Output of a DFT surrogate

Calculations on Mg5Al2S8 (space group I-4m2) with ML-r²SCAN shifted to the HSE06 gap yield a V-number of 26.